Approximate values: calculated results with some random noise added.

The approximate HSE06 data give the binding energy (positive if they attract) (between neutral defects) for the B_Ga–Si_Ga pair in zinc-blende GaAs as 0.3 eV.
When V_W-mediated Re_W diffusion in bcc W (Im-3m) (remark: The final single points moved r2SCAN's barrier by +0.27 eV, so it depends on the k-points, or on which electronic state a run finds) is treated with approximate r2SCAN, the activation energy of diffusion is 5.49 eV.
Approximate r2SCAN | the F_O–La_Hf pair in m-HfO2 | lowest energy found relative to the nearest pair (charge 0, 3.92 Å apart) | 0.4 eV
For a film of tetragonal BaTiO3(100) on rhombohedral MgAl2Se4(0001), approximate r2SCAN+rVV10 with HSE06 band edges gives the valence offset (film less substrate) as -1.35 eV.
